A fitted model's guesses for real and hypothetical materials (not first-principles results)

We ran ML-r2SCAN+U on Co11O18 [C2/m] and found that its predicted minimum direct band gap is 0.99 eV.
We ran ML-r²SCAN on LaCdAsTe [P-3m1] and found that its total infrared intensity is 1236 km/mol.
We ran ML-r2SCAN shifted to the HSE06 gap on YTeO4Br [#12] and found that its real refractive index (589 nm) is 1.96.
We ran ML-r2SCAN+rVV10 shifted to the HSE06 gap on BaSbS2 [P21/c] and found that its refractive index extrapolated to infinite wavelength is 2.73.
We ran ML-r2SCAN with spin–orbit coupling on K2LiInF6 [#113] and found that its valence-band linear Rashba/Dresselhaus spin-splitting coefficient is 0.0212 eV Å.
We ran ML-r2SCAN shifted to the HSE06 gap on Ac4Al3CrO12 [#123] and found that its birefringence at 589 nm is 0.0068.
We ran ML-r2SCAN+U on KCoF3 [#221] and found that its cv at 298 K is 0.717 J/g·K.
When ZnCl2 [#166] is calculated with ML-r2SCAN+U+rVV10, the largest frequency gap in the phonon band structure is 0 cm-1.
We ran ML-HSE on Pb2HgTeO6 [#225] and found that its predicted minimum direct band gap is 2.99 eV.
When C13H15Cl2NO3Ru [#2] is calculated with ML-r2SCAN+rVV10, the E is 12.7 GPa.
We ran ML-r²SCAN on CaScPd2 [#123] and found that its Debye velocity is 2.50 km s⁻¹.
When V_Ca in CaMg2Sb2 [#164] is calculated with ML-HSE (remark: further charges may be stable), the acceptor level (1-/0) below Ec is 1.37 eV.
When BaRu2Al3 [#63] is calculated with ML-r²SCAN, the ε″ (interband, 2 eV) is 11.2.
We ran ML-r2SCAN shifted to the HSE06 gap on KCsGdNbO5 [#1] and found that its threshold energy for direct absorption of 10 per micrometer is 5.83 eV.
When Sc4FeO3 [#123] is calculated with ML-r²SCAN, the resistivity–mean free path product along the worst axis is 67 ×10⁻¹⁶ Ω m².
We ran ML-r²SCAN on La3Co7Ir4 [#12] and found that its formation energy with SOC is -0.19 eV per atom.
When NiIr2Pt [I-4m2] is calculated with ML-r²SCAN, the net magnetic moment μ is 0.055 Bohr magnetons per atom.
When C4H7N8LiO3 [P-1] is calculated with ML-r2SCAN with spin–orbit coupling, the electronic band gap at the r2SCAN+SOC level is 3.83 eV.
When La6InBi [#166] is calculated with ML-r²SCAN, the elastic modulus c12 is 27 GPa.
When Sr3HgBr8 [R-3m] is calculated with ML-r2SCAN+rVV10, the electron effective mass along [001] is 0.63 m_0.
We ran ML-r²SCAN on α-La2W2O9 and found that its predicted Eg^dir (with SOC) is 3.47 eV.
We ran ML-r²SCAN on Sr3Pd4Ir2 [C2/m] and found that its logarithmic volume derivative of the magnetic moment is 2.66.
When AlCr2Co4Ni2AsP2 [#123] is calculated with ML-r²SCAN, the ε″ (interband, 1.5 eV) is 24.0.
We ran ML-r²SCAN on TaNbSi2N6 [#6] and found that its splitting between the lowest and second-lowest conduction bands is 0.69 eV.